Estimated by a model fitted to DFT

Crystal & Functional & Work of separation [J/m²] \\
\hline
P63mc ZnO(10-10) on Cmcm InBr(010) & estimated r2SCAN+rVV10 & 0.74 \\